Estimates, from a fitted model

Each compound, then its ML-estimated elastic stiffness constant C44 [GPa]
Re$_7$Sc$_3$ 72
AlFeRh$_2$ 110
SrSb$_6$ 16
Mg3ZrCd9Se14 15
Pd$_{0.9}$Se$_{0.1}$ 68
Zn$_{1.2}$Mn$_{1.8}$O$_4$ 71
MgSn$_{0.9}$Ni$_{0.1}$F$_4$ 22
Al$_2$Tl 13
Os$_{0.88}$Pt$_{0.12}$ 240
Br$_3$P$_7$ 6.9
NaYTe2 20
Cr$_{0.09}$W$_{0.91}$ 140
V$_3$Co 90
Lu3Si (Pm-3n) 39
HgWO$_3$ 17
Lu$_2$Tl$_3$As$_3$S$_{12}$ 16